Approximate values from a learned model for known or invented materials

With ML-r2SCAN, we obtain for amorphous Ni38Ta51Si11 (remark: a learned potential made the glass) a dens. of 13.4 g/cm^3. Calculations on Cs3Ca3As2PO10 [P1] with ML-r2SCAN yield a m_h* of 11 m_0.